Surrogate-model predictions

AlB2-type ThNi<sub>2</sub>(0001) on a monoclinic Nb<sub>6</sub>C<sub>5</sub>(110) substrate by ML-estimated r2SCAN+rVV10 → work of separation 4.35 J/m²
trigonal GeO<sub>2</sub>(01-11) on a cubic HfO<sub>2</sub>(110) substrate by ML-estimated r2SCAN+rVV10 → work of separation 1.45 J/m²